Machine-learning estimates, not calculations

Compound	Symmetry	System	Method	Remark	Result
HfO2	Pca21	Co_int in the +2 charge state, polar orthorhombic	surrogate HSE06	-	activation energy for migration 2.81 eV
α-SnO	P4/nmm	Sc on the Sn sublattice in the first coordination shell of the Zr_Sn substitutional defect	ML-predicted HSE06	-	stabilization energy of the pair in Sc_Sn(-1) + Zr_Sn(0) → Sc_Sn–Zr_Sn(-1) 0.04 eV
Ge	-	Re_Ge + V_Ge complex in the -2 charge state, diamond-cubic	ML-estimated HSE06	-	activation energy for migration 1.53 eV
cubic Sc2O3	-	one Y atom in place of a host Sc atom in the first coordination shell of a single N interstitial	surrogate HSE06	shallow levels aren't counted	ε(-1/-2) − E_V 4.19 eV
Au	Fm-3m	Cu_Au bound to a nearest-neighbour Au vacancy, fcc	surrogate r2SCAN	-	activation energy for migration 0.66 eV
zinc-blende InP	-	As on In's site next to interstitial N	ML-estimated HSE06	-	fixed-charge binding energy (q = -1) 0.8 eV
zinc-blende GaAs	-	O on As's site next to Se on As's site	ML-estimated HSE06	-	complex binding energy with E_F at the valence band's top -0.15 eV
α-quartz SiO2	P3221	interstitial Cr paired with a F atom at an interstitial site	ML-estimated HSE06	shallow levels aren't counted	thermodynamic charge transition level (+1/0) from the valence band 3.84 eV
β-Ga2O3	C2/m	Y on Ga's site next to interstitial O	estimated HSE06	-	binding energy for all-neutral constituents 0.42 eV
monoclinic ZrO2	-	Ag on Zr's site next to Sr on Zr's site	ML-HSE06	-	binding energy when E_F lies at the conduction band's bottom -0.79 eV
silicon	-	single Fe atom replacing Si and the Pd-on-Si substitution side by side	estimated HSE06	-	binding energy of the pair in charge state +2 0.55 eV
rutile SnO2	P42/mnm	Ta_Sn substitution next to a carbon interstitial	ML-predicted HSE06	-	fixed-charge binding energy (q = +1) 0.54 eV